At the ML-r2SCAN+rVV10 level, Au7 Rh1 (Fm-3m) shows an estimated bandgap of 0.00 eV.
According to ML-r2SCAN+rVV10, Ba1 P1 Pt2 (I41/amd) has an estimated bandgap of 0.00 eV.